Estimated by a model fitted to DFT

Formula; Functional; Remark; Work of separation [J/m2]
MnIr(101) (P4/mmm)/dinickel germanide (101) (Pnma) junction; ML-predicted r²SCAN+rVV10; -; 3.67
VIr₃(110) (Pm-3m)/phosphorus(010) (Cmce) junction; ML-predicted r²SCAN+rVV10; this method failed a lab check: work of separation; 3.63
Pt₂Si₃(10-10) (P6₃/mmc)/tantalum hemicarbide (01-11) (P-3m1) junction; ML-predicted r²SCAN+rVV10; -; 2.94
ytterbium disilicide (10-11) (P6/mmm)/PrPt₂(110) (Fd-3m) junction; ML-predicted r²SCAN+rVV10; -; 2.89
silver(110) (Fm-3m)/NbBO₄(100) (I4₁/amd) junction; ML-predicted r²SCAN+rVV10; this method failed a lab check: work of separation; 0.81
niobium diselenide (0001) (P6₃/mmc)/potassium chloride (100) (Fm-3m) junction; ML-predicted r²SCAN+rVV10; this method failed a lab check: work of separation; 0.26
ruthenium diboride (001) (Pmmn)/rubidium bromide (100) (Fm-3m) junction; ML-predicted r²SCAN+rVV10; this method failed a lab check: work of separation; 0.75
manganese aluminum (001) (P4/mmm)/trinickel phosphide (110) (I-4) junction; ML-predicted r²SCAN+rVV10; -; 3.38
Nb₃Si₂(111) (P4/mbm)/thorium mononitride (100) (Fm-3m) junction; ML-predicted r²SCAN+rVV10; -; 2.22
P-3m1 La2O2S(01-11) on Pmn21 Cu2MgSiS4(010); ML-predicted r²SCAN+rVV10; -; 0.45
nickel disilicide (111) (Fm-3m)/ScPd₃(100) (Pm-3m) junction; ML-predicted r²SCAN+rVV10; -; 3.42
yttrium iodide (0001) (R-3)/zinc sulfide (100) (F-43m) junction; ML-predicted r²SCAN+rVV10; -; 0.25
copper(100) (Fm-3m)/CsS(010) (Immm) junction; ML-predicted r²SCAN+rVV10; this method failed a lab check: work of separation; 0.98
P-3m1 Sb2Te(0001) on Fm-3m CoSi2(110); ML-predicted r²SCAN+rVV10; -; 1.26
chromium tetraboride (101) (Pnnm)/Ru₅Si₃(110) (Pbam) junction; ML-predicted r²SCAN+rVV10; -; 4.22
nickel chloride (0001) (R-3m)/lead iodide (0001) (P6₃mc) [4H polytype] junction; ML-predicted r²SCAN+rVV10; -; 0.18